Estimates, from a fitted model

# ML-estimated energy gap [electron-volts]; ML-estimated formation enthalpy [eV atom⁻¹]
ZrS1.59Se0.41: 1.60, -1.7
GdBiAs$_{2}$Se$_{8}$: 1.00, -0.53
NiPdF$_{6}$: 2.63, -1.7
Tl$_{0.5}$Rb$_{0.5}$C$_{6}$OF$_{5}$: 2.96, -1.0
Tb$_{3.99}$Ho$_{0.01}$TiSe$_{4}$O$_{4}$: 0.23, -2.9
H$_{4}$Si: 9.61, 0.03
BaHgSiS$_{4}$: 3.36, -1.2
Ga$_{2}$HgPd$_{3}$Se$_{6}$S$_{4}$: 1.31, -0.43
Li$_{0.5}$Sn$_{0.1}$Ge$_{0.9}$Pb$_{1.75}$S$_{4}$: 1.98, -0.60
LiInCu$_{2}$Si$_{2}$O$_{8}$: 3.02, -2.2
MoCl2O8: 4.21, -0.48
K3Bi2Br9: 2.63, -1.3
KGd$_{0.95}$Eu$_{0.05}$P$_{4}$O$_{12}$: 6.92, -2.8
LuMn$_{0.09}$Al$_{2.91}$Pb$_{2}$O$_{8}$: 4.03, -2.8
Fe$_{0.5}$Co$_{0.5}$S: 0.68, -0.51
Na$_{2}$Pt$_{0.6}$Pd$_{0.4}$F$_{6}$ (R$\bar{3}$, no. 148): 2.63, -2.2